Output of a DFT surrogate for known or invented materials (not first-principles results):

ML-r2SCAN meta-GGA gives Al2 Au2 Ba1 (C2/c) a predicted Eg of 0.00 eV.
ML-r2SCAN meta-GGA predicts that NaLiZrO3 (C2/m) has a hole eff. mass of 3.4 m_0.
ML-r2SCAN meta-GGA predicts that Lu2 O5 Sr2 (Pnma) has a static dielectric constant of 13.0.
ML-r2SCAN meta-GGA predicts that Ag1 Be6 Ta1 (Fm-3m) has a predicted Eg of 0.00 eV.